Estimates for ideal, clean interfaces

formula, theory, remark, work of separation [J/m²]
tetragonal ZrSiS(001)/monoclinic Cu2SiS3(010), surrogate r²SCAN+rVV10, this method failed a lab check: work of separation, 0.54
cubic Pd13Te3(111)/cubic GaSb(111)B, surrogate r²SCAN+rVV10, this method failed a lab check: work of separation, 2.74
tetragonal AlInAs2(112) [zincblende (110)]/cubic CdS(110), surrogate r²SCAN+rVV10, -, 1.42
tetragonal Ta5Si3(110)/tetragonal NbPd3(112), surrogate r²SCAN+rVV10, -, 4.16